Machine-learning estimates, not calculations

With ML-r²SCAN+rVV10, we obtain for Al(001) on ZnAl2O4(001) (spinel structure) (remark: this method failed a lab check: a work of adhesion's change between two substrates) a work of separation of 1.26 J/m².
With ML-r²SCAN+rVV10, we obtain for C2/m CuAl(11-2) on Pn-3m Cu2O(110) (remark: this method failed a lab check: work of separation) a work of separation of 2.39 J/m².
Calculations on Co(0001) in contact with NbC(001) with ML-r²SCAN+rVV10 (remark: this method has passed no lab check, and failed one on pairs that react) yield a work of separation of 3.11 J/m².
With ML-r²SCAN+rVV10, we obtain for P63/mmc Cd(10-11) on F-43m CdSe(100) (remark: this method failed a lab check: work of separation) a work of separation of 0.82 J/m².
Calculations on ZrS(001) [P4/nmm] grown on Co2MnSn(100) [Fm-3m] with ML-r²SCAN+rVV10 yield a work of separation of 2.36 J/m².
With ML-r²SCAN+rVV10, we obtain for Tc(10-11) [P63/mmc] grown on Tb2O2Te(103) [I4/mmm] (remark: this method failed a lab check: work of separation) a work of separation of 1.92 J/m².
Calculations on YPo(100) [Fm-3m] grown on CaBr2(100) [Pnnm] with ML-r²SCAN+rVV10 (remark: this method failed a lab check: work of separation) yield a work of separation of 0.35 J/m².
Calculations on Mo(100) [Im-3m] grown on MoC(10-10) [P-6m2] with ML-r²SCAN+rVV10 yield a work of separation of 5.47 J/m².
Calculations on P63/mmc Ti2AlC(0001) on Fm-3m HfB12(110) with ML-r²SCAN+rVV10 yield a work of separation of 5.58 J/m².
Calculations on CoGe2(110) [Cmce] grown on InP(110) [F-43m] with ML-r²SCAN+rVV10 (remark: this method failed a lab check: work of separation) yield a work of separation of 1.71 J/m².
With ML-r²SCAN+rVV10, we obtain for Immm Ti3B4(001) on Fm-3m Ag(100) a work of separation of 2.4 J/m².
Calculations on Ga2O3(0001) [R-3c] grown on ZnTe(111)B [F-43m] with ML-r²SCAN+rVV10 yield a work of separation of 0.81 J/m².
Calculations on I41/amd Sn(100) on P-6m2 MoP(10-10) with ML-r²SCAN+rVV10 yield a work of separation of 1.37 J/m².
With ML-r²SCAN+rVV10, we obtain for P63/mmc Sr(0001) on Fm-3m Ag(111) a work of separation of 1.62 J/m².
With ML-r²SCAN+rVV10, we obtain for Fd-3m Ge(100) on Fm-3m BaSe(100) a work of separation of 0.59 J/m².
With ML-r²SCAN+rVV10, we obtain for TbMg(110) [Pm-3m] grown on Ta(110) [Im-3m] a work of separation of 2.79 J/m².
With ML-r²SCAN+rVV10, we obtain for PbTe(111) [Fm-3m] grown on Sr3P2O8(0001) [R-3m] a work of separation of 0.41 J/m².
With ML-r²SCAN+rVV10, we obtain for P-3m1 SrZn2P2(0001) on F-43m CdS(111)B a work of separation of 1 J/m².
Calculations on CuI(100) [F-43m] grown on BiOCl(001) [P4/nmm] with ML-r²SCAN+rVV10 yield a work of separation of 0.19 J/m².
Calculations on TiB2(10-12) [P6/mmm] grown on RuO2(101) [P42/mnm] with ML-r²SCAN+rVV10 yield a work of separation of 4.58 J/m².
With ML-r²SCAN+rVV10, we obtain for Hf5Te4(110) [I4/m] grown on CdTe(110) [F-43m] (remark: this method failed a lab check: work of separation) a work of separation of 0.48 J/m².
With ML-r²SCAN+rVV10, we obtain for NbRu(101) [P4/mmm] grown on Er(0001) [P63/mmc] a work of separation of 3.56 J/m².
Calculations on LaMg(100) [Pm-3m] grown on Ag(111) [Fm-3m] with ML-r²SCAN+rVV10 yield a work of separation of 1.93 J/m².
With ML-r²SCAN+rVV10, we obtain for Sr(111) on Na2O(110) (antifluorite structure) (remark: this method failed a lab check: a work of adhesion's change between two substrates) a work of separation of 1.02 J/m².